Neural-network predictions for real and hypothetical materials (not calculations)

When Ge/Si₀.₇₈₁₂₅Ge₀.₁₅₆₂₅Sn₀.₀₆₂₅ grown on GaAs(110) is calculated with ML-HSE06 with spin–orbit coupling (remark: this method failed a lab check), the VBM of the first layer relative to the second layer is 0.43 eV.